| Crystal | Symmetry | Method | Remark | Result |
|---|---|---|---|---|
| Pm-3m SmRh(110) on P3121 GaPO4(0001), fit 2 | - | ML-r²SCAN+rVV10 with HSE06 band edges | this method failed a lab check; 4f levels left out | electron barrier 1.60 eV |
| BaCoF5 | P212121 | ML-r²SCAN+U | without LO-TO splitting | highest zone-center phonon frequency 599 cm⁻¹ |